Surrogate-model predictions for real and hypothetical materials (not first-principles results)

Within ML-r²SCAN, Ca₃Ge₂ (space group P4/mbm) is found to have a predicted band gap Eg of 0.00 eV.
In₂GaN₃ (space group P3̄m1) was studied in ML-r²SCAN, where its predicted band gap Eg equals 0.36 eV.
Hf₂OS₃ (space group P2₁/m) was studied in ML-r²SCAN+rVV10, where its predicted band gap Eg equals 1.79 eV.
Within ML-r²SCAN+U+rVV10, CeMnP₂O₈ (space group P3̄m1) is found to have a predicted band gap Eg of 0.09 eV.
Within ML-r²SCAN, K₂ScSi₃O₉·H₂O (space group P2₁2₁2₁) is found to have a predicted band gap Eg of 3.56 eV.
Within ML-r²SCAN, P₂Ir₂Ni (space group Immm) is found to have a predicted band gap Eg of 0.00 eV.
Zr₅Ge₄ (space group Cmce) was studied in ML-r²SCAN, where its predicted band gap Eg equals 0.00 eV.
Within ML-r²SCAN, CaAs₂Se₄ (space group C2/c) is found to have a predicted band gap Eg of 1.31 eV.